Machine-learning estimates for possibly hypothetical materials:

- melt-quenched amorphous silicon magnesium tantalum oxynitride (Si₀.₅₇Mg₀.₃Ta₀.₁₃O₁.₂₁₉N₀.₃₆₄): ML-DFT (r2SCAN) (remark: a learned potential made the glass) energy of formation (E_form) -2.44 eV per atom
- orthorhombic Lu₄ZrNb₄S₁₄ (space group Cmc2₁): ML-DFT (r2SCAN) shear modulus of elasticity 43.6 GPa
- tetragonal BaPdCuSi₂ (space group I4̄m2): ML-DFT (r2SCAN) shear modulus of elasticity 37.9 GPa
- cubic TaCoPb (space group F4̄3m), (110) slab, from the bulk band edges: ML-hybrid DFT (HSE06) IP 4.79 eV
- orthorhombic TiWSi₄ (space group F222): ML-DFT (r2SCAN) unscreened plasma frequency 3.88 eV
- two-layer CaSbS₃ slab: ML-r²SCAN+rVV10 (remark: this method failed a lab check) work of separation 0.318 J/m²
- HoMoGe (space group Pnma), neutral Ho vacancy, Ho-rich: ML-DFT (r2SCAN) formation energy 3.75 eV
- melt-quenched amorphous S₀.₄₈Se₀.₄₄Ga₀.₀₈: ML-r²SCAN+rVV10 (remark: a learned potential made the glass) density 3.26 g cm⁻³
- monoclinic Mg₃B₁₀N₁₂ (space group P2₁): ML-hybrid DFT (HSE06) predicted band gap 4.52 eV
- monoclinic PdTaBO₆ (space group P2/m), iodine incorporated on the palladium sublattice: ML-hybrid DFT (HSE06) (remark: further charges may be stable) charge-state transition level (0/-) referenced to the VBM 2.13 eV
- 1L-GaS/VN(100) interface: ML-r²SCAN+rVV10 with HSE06 band edges (remark: this method failed a lab check) Schottky barrier to the conduction band 0.40 eV
- orthorhombic Cu₆GaO₈ (space group Immm), oxygen self-interstitial: ML-hybrid DFT (HSE06) (remark: further charges may be stable) charge-state transition level (+/0) referenced to the VBM 0.48 eV
- AlSb/In₀.₆₈₇₅Ga₀.₃₁₂₅As₀.₅₆₂₅Sb₀.₄₃₇₅ heterojunction, coherently strained to (001)-oriented GaSb: ML-HSE06 + spin-orbit coupling (remark: this method failed a lab check) CBO (In₀.₆₈₇₅Ga₀.₃₁₂₅As₀.₅₆₂₅Sb₀.₄₃₇₅ − AlSb) -1.12 eV
- trigonal LiRhS₂ (space group P3̄m1), sulfur-on-lithium antisite: ML-hybrid DFT (HSE06) (remark: further charges may be stable) charge-state transition level (+/0) referenced to the VBM 0.89 eV
- 1L-HfSe₂/Al(110) interface: ML-r²SCAN+rVV10 with HSE06 band edges (remark: this method failed a lab check) Schottky barrier to the conduction band 0.20 eV
- MgY on a SiGe(110) substrate: ML-DFT (r2SCAN) areal energy density of the interface -1.27 J/m²
- MgCdS2 (space group R3m), Cd vacancy, in the growth that favours it most: ML-r²SCAN+rVV10 with HSE06 band edges (remark: further charges may be stable) formation energy with the Fermi level at midgap 2.28 eV
- triclinic C₇H₁₅BF₃N₃O₃S (space group P1̄), (100) slab, from the bulk band edges: ML-DFT (r2SCAN) IP 6.10 eV
- monoclinic Rh₂WO₇ (space group P2₁), (001) slab: ML-DFT (r2SCAN) γ_surf 1.00 J/m²
- C2/m TiO(201) on Pnma Bi2S3(100): ML-r²SCAN+rVV10 with HSE06 band edges (remark: this method failed a lab check) Schottky barrier to the conduction band -0.16 eV
- tetragonal RbCaH₂F (space group P4/mmm): ML-DFT (r2SCAN) conduction-band effective mass 0.56 m₀
- Fe4Te3WAu4O24 (space group I-42d): ML-DFT (r2SCAN) conduction-band effective mass 1.41 m₀
- monoclinic MnSbTe₄ (space group C2/m): ML-r²SCAN+rVV10 shear modulus of elasticity 13.8 GPa
- melt-quenched amorphous silicon tantalum oxynitride (Si₀.₈₁Ta₀.₁₉O₁.₀₄₈N₀.₆₉₈): ML-DFT (r2SCAN) (remark: a learned potential made the glass) predicted Eg including tail states 2.33 eV
- P6̄m2 TaN(101̄1) contact to P2₁/c Pb₂O₃(100): ML-r²SCAN+rVV10 with HSE06 band edges (remark: this method failed a lab check) Schottky barrier to the conduction band 0.37 eV
- melt-quenched amorphous Al₀.₈Mg₀.₁₆Y₀.₀₄Ox: ML-r²SCAN+rVV10 (remark: a learned potential made the glass) formation energy relative to the pure elements -3.22 eV per atom
- antiperovskite Dy₃AlC: ML-r²SCAN, quasi-harmonic to first order mean linear thermal expansion coefficient at 300 K from r2SCAN 7.5 ppm/°C
- orthorhombic In₂SnSiP₄ (space group Fmm2): ML-hybrid DFT (HSE06) predicted band gap 0.39 eV
- amorphous Ga96Ta4 oxide: an ML model of a learned potential density 4.47 g cm⁻³
- monoclinic C₉H₁₃N₅O₅ (space group P2₁), (102̄) slab, from the bulk band edges: ML-r²SCAN+rVV10 IP 5.93 eV
- TiNi₂Ga on a 3C-SiC(110) substrate: ML-r²SCAN with HSE06 band edges (remark: this method failed a lab check) Schottky barrier to the conduction band 0.58 eV
- monoclinic Ga₁₀Cu₆Sn (space group P2/c): ML-DFT (r2SCAN) predicted band gap 0.00 eV